ML estimates for possibly hypothetical materials (not calculations)

Crystal & Symmetry & System & Method & Remark & Result \\
\hline
SrZr0.25Hf0.75O3/KTaO3 on BaSnO3(001) & - & - & an ML model of a dielectric-dependent hybrid + spin-orbit coupling & this method failed a lab check & ΔE_v (SrZr0.25Hf0.75O3 relative to KTaO3) -0.50 eV \\
Zr9Co2P4 & P4/mbm, tetragonal & - & ML-r²SCAN & - & ω_p 2.09 eV \\
BaSe3(101) (P-421m)/WS2(0001) (P63/mmc) stack, lattice match 2 & - & - & ML-r2SCAN+rVV10 & this method failed a lab check & W_sep 0.29 J m⁻² \\
Li6Ca6Co9Ni4O40 & P63mc, hexagonal & - & ML-r2SCAN+U and HSE06 & - & static relative permittivity 13.8 \\
BaIn2Fe2O7 & I4/mmm & - & ML-r2SCAN+U and HSE06 & - & clamped-ion dielectric permittivity ε(∞) 4.78 \\
Ba7Bi4Mo2PO10 & R-3m, rhombohedral & - & ML-r2SCAN+rVV10 & - & rigidity modulus 27.7 GPa \\
Na26ScNb7O32 & P1, triclinic & - & ML-r2SCAN+rVV10 & - & incompressibility 78 GPa \\
CuScZrS4 & Imma, orthorhombic & - & ML-r²SCAN & - & electron effective mass m* 0.35 mₑ \\
La3O4(NO3) & Cmmm, orthorhombic & V_{O}, in the growth environment that most promotes this defect & ML-r2SCAN with HSE06 band edges & further charges may be stable & midgap formation energy 0.79 eV \\
V dissolved in Mo at 900 K & - & - & ML-r²SCAN & - & intergranular segregation free energy -0.02 eV \\
YP(100) (Fm-3m)/SrTa4O11(10-12) (P6322) interface & - & - & ML-r2SCAN+rVV10 with HSE06 band edges & this method failed a lab check & n-SBH 1.17 eV \\
amorphous Te47W29Zn24 oxide & - & - & ML-r2SCAN+rVV10 & a learned potential made the glass & dens. 5.84 g/cm3 \\
amorphous Si0.57Al0.43O0.99N0.53 & - & - & ML-r2SCAN+rVV10 & a learned potential made the glass & formation energy E_f -2.32 eV/atom \\
BaGaPaO5 & C2/c & (110) surface, from the bulk band edges & ML-r²SCAN & - & ionisation energy 5.62 eV \\
CeBiOS2 & R-3m, rhombohedral & - & ML-r2SCAN+U and HSE06 & - & clamped-ion dielectric permittivity ε(∞) 7.45 \\
Cd2SnSbS2(01-12) & P3m1, trigonal & - & ML-r2SCAN+rVV10 & - & surface energy γ 0.45 J m⁻² \\
Ba2SrTi2O7(110) & I4/mmm, tetragonal & - & ML-r²SCAN & - & ionisation energy 5.61 eV \\
Ir(100) contact to 1L h-BN & - & - & ML-r2SCAN+rVV10 with HSE06 band edges & this method failed a lab check & n-SBH 3.79 eV \\
LiCu2TaSe4 & P-42m, tetragonal & - & ML-r2SCAN and r2SCAN+rVV10 & - & clamped-ion dielectric permittivity ε(∞) 5.28 \\
sillenite Bi12SiO20 & - & Al_{Si}, in the growth environment that most promotes this defect & ML-r2SCAN with HSE06 band edges & further charges may be stable & midgap formation energy -0.09 eV \\
Ru(0001) contact to 1L Bi2Se3 & - & - & ML-r2SCAN+rVV10 with HSE06 band edges & this method failed a lab check & n-SBH -0.78 eV \\
SrMgF4 & I41/a, tetragonal & - & ML-r²SCAN & - & clamped-ion dielectric permittivity ε(∞) 2.05 \\
Fm-3m Ca(100) on F-43m InSb(100) & - & - & ML-r2SCAN+rVV10 & this method failed a lab check & W_sep 2.08 J m⁻² \\
amorphous Se52Ge29As11Si8 & - & - & ML-r2SCAN+D3 & a learned potential made the glass & estimated E_g excluding tail states 1.60 eV \\
CoGa3 on AlN(0001) & - & - & ML-r²SCAN & - & specific interface energy γ_i 1.82 J m⁻² \\
C2TiO6 & P42/mnm & - & ML-r²SCAN & - & incompressibility 72 GPa \\
W(110)/N-terminated TaN(10−12) (tungsten carbide structure) & - & - & ML-r2SCAN+rVV10 & this method failed a lab check & W_sep 3.74 J m⁻² \\
Tl2SiS3 & P-1, triclinic & - & ML-r2SCAN+rVV10 & - & estimated bandgap energy 2.28 eV \\
CaTiOF4 & Pca21, orthorhombic & - & ML-HSE06 & - & clamped-ion dielectric permittivity ε(∞) 2.58 \\
amorphous SiO2-SrO (molar ratio 92:8) & - & - & an ML model of a learned potential & - & dens. 2.38 g/cm3 \\
GaSe & P63/mmc, hexagonal & Ru_{Se} & ML-HSE06 & further charges may be stable & charge-state transition level (0/−) referenced to the VBM 0.75 eV \\
CoAl(110) on KCl(001) (rock salt structure) & - & - & ML-r2SCAN+rVV10 & this method failed a lab check & W_sep 0.30 J m⁻² \\